These calculated values have been blurred a little, so none is exact.

Modelling Pb(001) in contact with Ni2Si(210) with approximate r2SCAN+rVV10, one finds that the work of separation (WoS) is 1.53 J/m^2.
Next is HfSiO4(110) (I41/amd)/Ga2O3(100) (C2/m), where approximate r2SCAN+rVV10 puts the work of interfacial separation at 0.70 J/m^2.
For the Au host with Sr solute at T = 600 K, approximate DFT (r2SCAN) gives the GB segregation free energy as about -1.10 eV.
Our approximate r2SCAN+rVV10 estimate of the work of interfacial separation for F-43m BeS(110) on Pm-3m KZnF3(110) is 1.09 J/m^2.
The short answer is that the approximate DFT (r2SCAN) vacancy–solute binding energy (positive values indicate attraction) for v_Pt-mediated In_Pt diffusion in fcc platinum (Fm-3m) is 0.0 eV.
Here the pairing energy for neutral pair from neutral constituents (energy cost of separating the pair) for Ge at the Ga position complexed with P at the N position in wurtzite gallium(III) nitride (P63mc) is given by approximate hybrid DFT (HSE06) as about -0.65 eV.
Question: For Sc at the Hf position complexed with Si at the Hf position in monoclinic hafnium dioxide (P21/c), what is the E_c − ε(−/2−) in approximate hybrid DFT (HSE06)? Answer: about 0.38 eV.
For reference, the approximate r2SCAN+rVV10 with HSE06 band edges electron injection barrier for Pm-3m FeNi3(100) on Fm-3m LiCl(100) (remark: this method failed a lab check: a barrier's change between two metals on one substrate) is 3.3 eV.
The approximate hybrid DFT (HSE06) functional places the pairing energy for E_F at midgap (energy cost of separating the pair) for Cl on Se's site next to Re on W's site in 2H-WSe2 (P63/mmc) (remark: the donor level of Re_W is probably too deep) at -0.14 eV.
At the approximate DFT (r2SCAN) level, the upper bound on the 3D migration barrier for Pd migration by the interstitial mechanism in SiO2 (P3221, α-quartz, charge +1, unpaired electrons: 1) is about 0.9 eV.
In the case of P4/mmm PdHg(101) on Pbcn MgNb2O6(110) (remark: this method failed a lab check: a barrier's change between two metals on one substrate), the hole injection barrier from approximate r2SCAN+rVV10 with HSE06 band edges is about 3.5 eV.
Approximate hybrid DFT (HSE06) donor ionization energy (+/0) for Hf at the Al position complexed with Mg at the Al position in corundum (aluminium oxide): about 7.57 eV.
